These calculated values have been blurred a little, so none is exact

| Compound | System | Functional | Binding energy associated with Ca_Hf(-2) + S_O(0) → Ca_Hf–S_O(-2) [eV] |
|---|---|---|---|
| monoclinic HfO2 | substitutional Ca on the Hf site and substitutional S on the O site side by side | approximate HSE06 | 0.6 |